formula, space group, theory, smallest intraband plasma frequency [eV]
Mg2 P1 Rh3, Pmma, ML-r2SCAN, 3.00
La2 Mg1 Sn9, P4/mmm, ML-r2SCAN, 4.99
Hf21 In30 Sc8 Y1, R-3m, ML-r2SCAN, 1.96
Au1 Rh1 Ti6, P-1, ML-r2SCAN, 2.05
Cr2 Ir1 N1, R3m, ML-r2SCAN, 1.66
Mn3ZrPt2, C2/m, ML-r2SCAN, 1.87
Cu4 In2 Sr3, C2/m, ML-r2SCAN, 2.19
Ir1 La8 Nb2, Immm, ML-r2SCAN, 2.14
Ru2CrGe3, Pmm2, ML-r2SCAN, 1.78
Ga1 Mn6 Sn3 W13, P-4, ML-r2SCAN, 1.38
Hf1 Mg2 Rh4 Ti1, P4/mmm, ML-r2SCAN, 3.04
Y4BaAsS2, C2/m, ML-r2SCAN, 1.79